| crystal | symmetry | system | method | remark | result |
|---|---|---|---|---|---|
| interface between CuZn(110) and LaPO4(001) | - | - | ML-r2SCAN+rVV10 | this method failed a lab check | work of adhesion (capped at twice the metal surface energy) 0.61 J m-2 |
| In0.25Ga0.75Sb/GaSb on AlAs0.375Sb0.625(110) | - | - | ML-HSE06 + spin-orbit coupling | - | predicted band gap of GaSb 0.64 eV |
| Fr3Li2GaMo4O16 | I-42d | - | ML-r2SCAN shifted to the HSE06 gap | - | predicted absorption threshold measured from the band-gap energy 0.044 eV |
| BaLa | P-3m1 | - | ML-r2SCAN | - | Q_LSP (−ε′/ε″) at 633 nm 0.37 |
| Ta3Ga | Pm-3n | - | ML-r2SCAN | - | ε″ (interband, 1 eV) 28.4 |
| Sc6Ga2Sn | Immm | - | ML-r2SCAN | - | ρ0λ along the best axis 36.9 ×10⁻¹⁶ Ω m² |
| InCoRhBrF7 | P-1 | - | ML-r2SCAN | - | mean atomic volume 15.0 Å^3/atom |
| Mg3Au2Na | Cmmm | - | ML-r2SCAN | - | C66 25.7 GPa |
| Ba3Mg3Ag7Sb4Pd2 | P3m1 | - | ML-r2SCAN | - | cohesive energy (E_coh) 3.16 eV per atom |
| TbLi4As2 | P42/mnm | - | ML-r2SCAN | - | ε″ (interband, 1 eV) 5.8 |
| ScSbSe2 | P-1 | - | ML-r2SCAN+rVV10 | - | SOC-corrected cohesive energy 4.22 eV per atom |
| BaSbTaO6 | P312 | - | ML-r2SCAN | - | absolute hydrostatic piezoelectric constant dh 0.00 pC/N |
| BiNiRhGaSb | P4/nmm | - | ML-r2SCAN | - | absorption cross section per particle volume (C_abs/V) for a small sphere immersed in water, 400 to 700 nm 15.2 μm²/μm³ |
| TlC3H2S | P-1 | - | ML-r2SCAN | - | valence band DOS mass 3.59 m_0 |
| SrAl2As2O7 | I41/a | - | ML-r2SCAN | - | ν of the strongest IR band 797 1/cm |
| Al3Cd6CoCu2Se12 | I-42m | - | ML-r2SCAN+rVV10 | - | highest zone-center longitudinal optical phonon frequency 375 1/cm |
| Mn3O5(O2) | P21/m | - | ML-r2SCAN+rVV10 | - | ρ 4.52 g cm⁻³ |
| C4H12Sb2O8P2Zn2 | P-1 | - | ML-r2SCAN+rVV10 | - | valence band DOS mass 7.0 m_0 |
| HfTi2O6 | Cm | - | ML-r2SCAN+U and HSE06 | - | maximum polar LO phonon wavenumber 906 1/cm |
| Cs2PtSb2S6 | R-3 | - | ML-r2SCAN+rVV10 shifted to the HSE06 gap | - | n (E ∥ c, λ = 589 nm) 2.62 |
| Ba2Na6Hf4CdTe15 | R-3m | - | ML-r2SCAN+rVV10 | - | ΔHf (incl. SOC) -1.11 eV per atom |
| Y2AgAl8 | P4/mmm | - | ML-r2SCAN | - | cohesive energy (E_coh) 3.94 eV per atom |
| LaCo3PIO4 | P-1 | - | ML-r2SCAN | - | cohesive energy (E_coh) 5.13 eV per atom |
| CdZnTe2 | P3m1 | Fe on Zn's site, in the growth that favours it most | ML-r2SCAN+rVV10 with HSE06 band edges | further charges may be stable | E_f(q = +1, EF = E_VBM) 0.17 eV |
| amorphous germanium-tellurium-selenium-sulfur (48 at.% Ge, 30 at.% Te, 14 at.% Se and 8 at.% S) | - | - | ML-r2SCAN+rVV10 | a learned potential made the glass | mean number of nearest neighbours 3.0 |
| HoV2 | I41/amd | - | ML-r2SCAN | - | Debye sound velocity vD 2.02 km/s |
| PdCu6Mg | P4/mmm | - | ML-r2SCAN | - | Q_LSP (−ε′/ε″) at 633 nm 1.23 |
| Ga4GeSe7 | Pc | - | ML-r2SCAN + spin-orbit coupling | - | spin splitting of the valence band 13.26 meV |
| CdZn2O3 | Immm | - | ML-r2SCAN | - | C13 128 GPa |
| interface between Sc(0001) and TiN(110) | - | - | ML-r2SCAN+rVV10 | this method failed a lab check | work of adhesion (capped at twice the metal surface energy) 2.97 J m-2 |
| CdCuF4 | Cc | - | ML-r2SCAN+U | - | energy distance to the next-lowest conduction band with the same spin orientation 0.02 eV |
| GaCr2Ta | F-43m | - | ML-r2SCAN | - | electronic density of states at the Fermi level N(EF) 0.207 per eV per atom |